Machine-learning estimates, not calculations

Crystal; Space group; Case; Theory; Remark; Result
monoclinic HZO; Pc, #7; complex of substitutional F on the O site and substitutional Ti on the Zr site (F_{O}–Ti_{Zr}), ordered mixed crystal; ML-predicted HSE06; shallow levels aren't counted; (2+/+) charge transition level above the VBM 0.51 eV
hexagonal gallium nitride; -; complex of substitutional Re on the Ga site and the Co interstitial (Re_{Ga}–Co_{i}); surrogate HSE06; shallow levels aren't counted; (5+/4+) charge transition level above the VBM 0.24 eV
β-gallium oxide; -; complex of substitutional Ge on the Ga site and substitutional Na on the Ga site (Ge_{Ga}–Na_{Ga}); ML-HSE06; shallow levels aren't counted; (0/-) charge transition level above the VBM 1.03 eV
periclase (magnesium oxide); -; complex of substitutional N on the O site and substitutional Sr on the Mg site (N_{O}–Sr_{Mg}); surrogate HSE06; shallow levels aren't counted; (3+/2+) charge transition level above the VBM 0.49 eV
monoclinic HfO2; P21/c; Mn on Hf's site next to Ta on Hf's site; surrogate HSE06; shallow levels aren't counted; (2-/3-) charge transition level above the VBM 5.26 eV
anatase titanium dioxide; -; complex of the Li interstitial and the Mn interstitial (Li_{i}–Mn_{i}); ML-predicted HSE06; shallow levels aren't counted; (2+/+) charge transition level above the VBM 3.19 eV
zinc-blende silicon carbide; -; complex of substitutional Cl on the C site and substitutional In on the Si site (Cl_{C}–In_{Si}); ML-predicted HSE06; shallow levels aren't counted; (2+/+) charge transition level above the VBM 1.8 eV
alpha-Al2O3; R-3c; Nb on Al's site next to Zr on Al's site; ML-predicted HSE06; shallow levels aren't counted; (3+/2+) charge transition level above the VBM 3.24 eV
tetragonal strontium titanate; I4/mcm, #140; complex of substitutional Fe on the Ti site and substitutional Zn on the Sr site (Fe_{Ti}–Zn_{Sr}); ML-HSE06; shallow levels aren't counted; (2+/+) charge transition level above the VBM 0.44 eV
zinc-blende gallium arsenide; -; complex of substitutional Sr on the Ga site and the N interstitial (Sr_{Ga}–N_{i}); ML-predicted HSE06; shallow levels aren't counted; (-/2-) charge transition level above the VBM 1.12 eV
diamond cubic silicon; -; complex of a substitutional Ag dopant and the Mn interstitial (Ag_{Si}–Mn_{i}); surrogate HSE06; shallow levels aren't counted; (0/-) charge transition level above the VBM 0.97 eV
m-zirconia; -; complex of substitutional Ba on the Zr site and substitutional Y on the Zr site (Ba_{Zr}–Y_{Zr}); surrogate HSE06; shallow levels aren't counted; (+/0) charge transition level above the VBM 0.48 eV
rutile germanium dioxide; P42/mnm, #136; complex of substitutional W on the Ge site and the Co interstitial (W_{Ge}–Co_{i}); ML-predicted HSE06; shallow levels aren't counted; (2+/+) charge transition level above the VBM 2.67 eV
tetragonal hafnium silicate; I41/amd, #141; complex of the Be interstitial and the K interstitial (Be_{i}–K_{i}); ML-estimated HSE06; shallow levels aren't counted; (3+/+) charge transition level above the VBM 4.4 eV
fluorite calcium fluoride; -; complex of substitutional N on the F site and substitutional Ti on the Ca site (N_{F}–Ti_{Ca}); surrogate HSE06; shallow levels aren't counted; (-/2-) charge transition level above the VBM 8.04 eV
zircon-type ZrSiO4; -; complex of substitutional C on the O site and substitutional Sn on the Zr site (C_{O}–Sn_{Zr}); ML-predicted HSE06; shallow levels aren't counted; (2-/4-) charge transition level above the VBM 6.05 eV
sinoite (disilicon dinitride oxide); -; complex of substitutional Ga on the Si site and the Na interstitial (Ga_{Si}–Na_{i}); ML-estimated HSE06; shallow levels aren't counted; (+/0) charge transition level above the VBM 0.18 eV
wurtzite aluminum nitride; -; complex of substitutional Mn on the Al site and substitutional Sn on the Al site (Mn_{Al}–Sn_{Al}); estimated HSE06; shallow levels aren't counted; (3+/2+) charge transition level above the VBM 0.08 eV
rhombohedral LaAlO3; R-3c; I on O's site next to Na on La's site; surrogate HSE06; shallow levels aren't counted; (+/-) charge transition level above the VBM 1.07 eV
h-boron nitride; P63/mmc, #194; complex of substitutional La on the B site and substitutional Mg on the B site (La_{B}–Mg_{B}); ML-estimated HSE06; shallow levels aren't counted; (0/-) charge transition level above the VBM 2.71 eV
beta-silicon nitride; -; complex of substitutional Zr on the Si site and the H interstitial (Zr_{Si}–H_{i}); surrogate HSE06; shallow levels aren't counted; (-/2-) charge transition level above the VBM 5.16 eV
cassiterite (tin dioxide); -; complex of substitutional S on the O site and the Cr interstitial (S_{O}–Cr_{i}); ML-estimated HSE06; shallow levels aren't counted; (+/0) charge transition level above the VBM 2.67 eV
ceria (CeO2); Fm-3m; Li on Ce's site next to interstitial Cu; ML-estimated HSE06; shallow levels aren't counted; (-/2-) charge transition level above the VBM 2.5 eV
C; Fd-3m; Bi on C's site next to interstitial Li; surrogate HSE06; shallow levels aren't counted; (0/-) charge transition level above the VBM 4.94 eV